Estimated by a model fitted to DFT

With surrogate r2SCAN+rVV10, we obtain for SrTiO3(110) (Pm-3m) covered by Pd3B(001) (Pnma) (remark: this method failed a lab check: work of separation) a work of separation of 1.53 J/m². With surrogate r2SCAN+rVV10, we obtain for BaBiO3(10-1) (C2/m) covered by HoRh(110) (Pm-3m) (remark: this method failed a lab check: work of separation) a work of separation of 3.62 J/m². Calculations on the HfN(110)–Pd(001) interface with surrogate r2SCAN+rVV10 (remark: this method has passed no lab check, and failed one on pairs that react) yield a work of separation of 4.66 J/m². Calculations on Bi2Ir2O7(100) (Fd-3m) covered by FeRh(100) (Pm-3m) with surrogate r2SCAN+rVV10 yield a work of separation of 4.16 J/m². With surrogate r2SCAN+rVV10, we obtain for BN(110) (F-43m) covered by CoPt(100) (P4/mmm) (remark: this method failed a lab check: work of separation) a work of separation of 2.76 J/m². Calculations on MoC(10-10) (P-6m2) covered by TiN(100) (Fm-3m) with surrogate r2SCAN+rVV10 yield a work of separation of 2.23 J/m². Calculations on KCl(100) (Fm-3m) covered by CoSi(100) (P2_13) with surrogate r2SCAN+rVV10 (remark: this method failed a lab check: work of separation) yield a work of separation of 0.63 J/m². Calculations on NbRu(111) (P4/mmm) covered by NbP(001) (I4_1md) with surrogate r2SCAN+rVV10 yield a work of separation of 4.52 J/m². With surrogate r2SCAN+rVV10, we obtain for Fd-3m LuRh2(100) on P63mc AlN(11-20) (remark: this method failed a lab check: work of separation) a work of separation of 2.79 J/m². Calculations on I41md NbAs(101) on P63mc InN(0001)B with surrogate r2SCAN+rVV10 (remark: this method failed a lab check: work of separation) yield a work of separation of 2.62 J/m². With surrogate r2SCAN+rVV10, we obtain for La2BiO2(103) (I4/mmm) covered by Dy(10-11) (P6_3/mmc) a work of separation of 1.75 J/m². Calculations on VH2(111) (Fm-3m) covered by PtSn2(110) (Fm-3m) with surrogate r2SCAN+rVV10 yield a work of separation of 1.21 J/m².